Estimated by a model fitted to DFT

- HfSiO4 [I41/amd], interstitial H atom directly beside C at a site normally held by Si: surrogate HSE06 binding energy (positive if they attract) (Fermi level at the valence band's top) -0.11 eV
- HfZrO4 [Pc], Re_Hf-Cr_i complex, an ordered alloy: ML-HSE06 binding energy of the -3 complex 1.17 eV